Estimates, from a fitted model

Columns: ML-estimated unit-cell parameter a [nm]; ML-estimated Youngs modulus [GPa]; ML-estimated enthalpy of formation ΔH_f [eV/at.]
YbGe2Cu2 (space group I4/mmm), 0.409 110 -0.46
LiHoV (space group P-62m), 0.606 47 0.08
Ru7Al16Hf6 (space group Fm-3m), 0.91 200 -0.67
LiNiSb (space group F-43m), 0.565 90 -0.44
Na2H2PtC4N4O (space group P6_1), 0.89 22 -0.28
Ir0.79Cu0.21O2 (space group P4_2/mnm), 0.510 210 -0.76
BaMn1.69Fe0.31As2 (space group I4/mmm), 0.418 76 -0.79
Al0.081Zr0.034B2Mo0.729 (space group P6/mmm), 0.373 430 -0.39
Ge0.73Sn0.27Bi2Te4 (space group R-3m), 0.429 49 -0.23
Co6ScGe6 (space group P6/mmm), 0.511 250 -0.36
Ga0.9In0.1As0.134Sb0.866 (space group F-43m), 0.65 79 -0.22
PtIn6Al2O8 (space group Fm-3m), 0.97 170 -2.0
Cu3Zr (space group Pm-3m), 0.404 110 -0.15
MgLi2F (space group Fm-3m), 0.429 56 -1.6
LaSi2Pt2C (space group I4/mmm), 0.420 190 -0.78
InAlLa2O6 (space group R-3), 0.590 190 -3.3
Y2CoO4 (space group Fd-3m), 0.81 170 -3.2
Ba0.92Ni4Sb7.41Sn4.59 (space group Im-3), 0.96 110 -0.30
Al12K2S19 (space group R-3), 0.81 55 -1.4
SrNi4Sn1.4Pb0.6 (space group I4/mcm), 0.77 100 -0.34
LiSnCu2 (space group Fm-3m), 0.630 100 -0.18
CaMn1.61Fe0.39As2 (space group I4/mmm), 0.423 90 -0.74
W2Ni2Cl2O5 (space group P-4), 0.68 90 -1.6
Yb0.448Sn0.428Pd2.696Ge0.428 (space group Pm-3m), 0.64 120 -0.69
Ni3CaRb4F12 (space group R-3m), 0.512 80 -2.9
Tm0.1Sm0.9 (space group R-3m), 0.595 52 -0.06
PbPtMn2 (space group I-4m2), 0.510 72 -0.24
Lu3Ir (space group Pm-3n), 0.83 69 -0.63
TbOs4P11.99B0.01 (space group Im-3), 0.80 260 -0.64
Co1.51Ni0.49Zn11 (space group I-43m), 1.01 130 -0.15
Ti0.67LuMn0.33O3 (space group P6_3cm), 0.67 200 -3.5
BaGa0.2344B5.6256 (space group Pm-3m), 0.455 280 -0.45